These calculated values have been blurred a little, so none is exact

Compound  Symmetry  System  Functional  Remark  Binding energy (positive if they attract) (Fermi level at the host's own trapped hole's level) [eV]
monoclinic hafnium dioxide  P21/c  C incorporated on the O sublattice paired with Si incorporated on the Hf sublattice  approximate HSE06  C_O–Si_Hf(+6) has rearranged away from the named sites; C_O–Si_Hf(+6) may not be converged; the host may rearrange around C_O(+6); C_O(+6) may not be converged  2.11